Machine-learning estimates, not calculations

At the surrogate r2SCAN+rVV10 level, I4/mmm ZrAl3(101) on Fm-3m Ir(110) shows an ideal work of separation (W_sep) of 5.75 J/m^2. At the surrogate r2SCAN+rVV10 level, the TiNb3O6(10-11) (R-3)/PbTiO3(110) (Pm-3m) interface shows an ideal work of separation (W_sep) of 1.78 J/m^2. At the surrogate r2SCAN+rVV10 level, the Cs2HgO2(001) (I4/mmm)/KHgF3(100) (Pm-3m) interface shows an ideal work of separation (W_sep) of 1.25 J/m^2. According to surrogate r2SCAN+rVV10, the MoP(0001) (P-6m2)/NdGa2(10-11) (P6/mmm) interface has an ideal work of separation (W_sep) of 3.55 J/m^2. At the surrogate r2SCAN+rVV10 level, the Ni2Si(100) (Pnma)/MgTe(10-10) (P63mc) interface (remark: this method failed a lab check: work of separation) shows an ideal work of separation (W_sep) of 1.25 J/m^2. According to surrogate r2SCAN+rVV10, the Mo2N(100) (I41/amd)/GaAs(110) (F-43m) interface (remark: this method failed a lab check: work of separation) has an ideal work of separation (W_sep) of 1.64 J/m^2. At the surrogate r2SCAN+rVV10 level, the RuO2(100) (P42/mnm)/CaCN2(01-12) (R-3m) interface (remark: this method failed a lab check: work of separation) shows an ideal work of separation (W_sep) of 0.87 J/m^2. According to surrogate r2SCAN+rVV10, the CrSb(10-10) (P63/mmc)/Pd3Sn(100) (Pm-3m) interface has an ideal work of separation (W_sep) of 2.51 J/m^2. At the surrogate r2SCAN+rVV10 level, Cmcm Hf3AlN(010) on R-3 CaSnO3(10-14) (remark: this method failed a lab check: work of separation) shows an ideal work of separation (W_sep) of 3.34 J/m^2. According to surrogate r2SCAN+rVV10, the NiS(11-20) (R3m)/Pt3Si(11-1) (C2/m) interface has an ideal work of separation (W_sep) of 1.79 J/m^2. At the surrogate r2SCAN+rVV10 level, the Ni(110) (Fm-3m)/TaC(100) (Fm-3m) interface shows an ideal work of separation (W_sep) of 2.99 J/m^2. According to surrogate r2SCAN+rVV10, the ThGe(100) (Fm-3m)/TmMg(100) (Pm-3m) interface has an ideal work of separation (W_sep) of 2.16 J/m^2. At the surrogate r2SCAN+rVV10 level, the Nb6C5(11-1) (C2/m)/Os(10-10) (P63/mmc) interface shows an ideal work of separation (W_sep) of 4.38 J/m^2. According to surrogate r2SCAN+rVV10, the SrO(100) (Fm-3m)/NiTiO3(0001) (R-3) interface has an ideal work of separation (W_sep) of 1.59 J/m^2. According to surrogate r2SCAN+rVV10, Fd-3m LaMg2(100) on P6/mmm NbAu2(11-20) has an ideal work of separation (W_sep) of 2.89 J/m^2. According to surrogate r2SCAN+rVV10, the CaTi2O4(001) (Cmcm)/InSb(100) (F-43m) interface (remark: this method failed a lab check: work of separation) has an ideal work of separation (W_sep) of 1.3 J/m^2. According to surrogate r2SCAN+rVV10, Fd-3m ZnCr2O4(100) on F-43m CdSe(100) has an ideal work of separation (W_sep) of 1.78 J/m^2. At the surrogate r2SCAN+rVV10 level, the YNi2(110) (Fd-3m)/CdP2(100) (Pna21) interface (remark: this method failed a lab check: work of separation) shows an ideal work of separation (W_sep) of 2.08 J/m^2. According to surrogate r2SCAN+rVV10, the HoMg(100) (Pm-3m)/MnIr(112) (P4/mmm) interface has an ideal work of separation (W_sep) of 3.63 J/m^2. According to surrogate r2SCAN+rVV10, the YNi2(111) (Fd-3m)/TaRuSb(110) (F-43m) interface (remark: this method failed a lab check: work of separation) has an ideal work of separation (W_sep) of 3.2 J/m^2. According to surrogate r2SCAN+rVV10, Fddd TiSi2(111) on Pnma Sb2Se3(100) (remark: this method failed a lab check: work of separation) has an ideal work of separation (W_sep) of 0.59 J/m^2. According to surrogate r2SCAN+rVV10, the ThIr5(0001) (P6/mmm)/Ta2N(0001) (P-31m) interface has an ideal work of separation (W_sep) of 7.2 J/m^2. According to surrogate r2SCAN+rVV10, Pnma Ba3GeO(010) on P-43m Cu3TaS4(100) has an ideal work of separation (W_sep) of 1.54 J/m^2. According to surrogate r2SCAN+rVV10, the Co(111) (Fm-3m)/Nb5Te4(100) (I4/m) interface has an ideal work of separation (W_sep) of 1.03 J/m^2.